# Estimates from a network trained on simulations for known or invented materials

amorphous As17W11Se72 was studied in ML-r2SCAN+rVV10 (remark: a learned potential made the glass), where its density equals 4.73 g/cc.